According to ML-r²SCAN, Ta2Ir2W3 (I4mm, #107) has a heat capacity per unit mass at constant volume and 298 K of 0.133 J g⁻¹ K⁻¹.
According to ML-r2SCAN+rVV10, Zn2Ge2As3P (C2) has a heat capacity per unit mass at constant volume and 298 K of 0.343 J g⁻¹ K⁻¹.
According to ML-r²SCAN, CsRbV2O6 (C2/c, #15) has a heat capacity per unit mass at constant volume and 298 K of 0.464 J g⁻¹ K⁻¹.
According to ML-r2SCAN+rVV10, SrY2O4 (C2/m) has a heat capacity per unit mass at constant volume and 298 K of 0.439 J g⁻¹ K⁻¹.
According to ML-r2SCAN+rVV10, OsTe6Cl3 (R-3c, #167) has a heat capacity per unit mass at constant volume and 298 K of 0.225 J g⁻¹ K⁻¹.
According to ML-r2SCAN+U, RbWO(V2O7) (P21/c) has a heat capacity per unit mass at constant volume and 298 K of 0.444 J g⁻¹ K⁻¹.
According to ML-r²SCAN, La4Cu4O4Se3S (P4mm, #99) has a heat capacity per unit mass at constant volume and 298 K of 0.318 J g⁻¹ K⁻¹.
At the ML-r²SCAN level, Mn3CuSe4 (Fm-3m, #225) shows a heat capacity per unit mass at constant volume and 298 K of 0.359 J g⁻¹ K⁻¹.
At the ML-r²SCAN level, OsRu3 (P6_3/mmc, #194) shows a heat capacity per unit mass at constant volume and 298 K of 0.189 J g⁻¹ K⁻¹.
According to ML-r2SCAN+rVV10, scandium(III) telluride (Imm2, #44) has a heat capacity per unit mass at constant volume and 298 K of 0.253 J g⁻¹ K⁻¹.
At the ML-r²SCAN level, Zn2Sc2O5 (Pc, #7) shows a heat capacity per unit mass at constant volume and 298 K of 0.586 J g⁻¹ K⁻¹.
According to ML-r2SCAN+rVV10, mercury gallium telluride (I-42m, #121) has a heat capacity per unit mass at constant volume and 298 K of 0.199 J g⁻¹ K⁻¹.
According to ML-r2SCAN+rVV10, Rb2LiRhBr6 (P-3m1, #164) has a heat capacity per unit mass at constant volume and 298 K of 0.316 J g⁻¹ K⁻¹.
According to ML-r²SCAN, Sc2Fe3Sb (P6_3/mmc, #194) has a heat capacity per unit mass at constant volume and 298 K of 0.371 J g⁻¹ K⁻¹.
According to ML-r2SCAN+U, CrSiNbO6 (P4_2nm, #102) has a heat capacity per unit mass at constant volume and 298 K of 0.569 J g⁻¹ K⁻¹.
At the ML-r²SCAN level, SrRuSi2 (P21/m) shows a heat capacity per unit mass at constant volume and 298 K of 0.370 J g⁻¹ K⁻¹.